ML-r2SCAN with hybrid band edges gives an amorphous Y0.7Si0.3O1.65/Si stack (remark: a learned potential made the glass; this method failed a lab check) a CBO (insulator relative to the semiconductor) of 2.03 eV.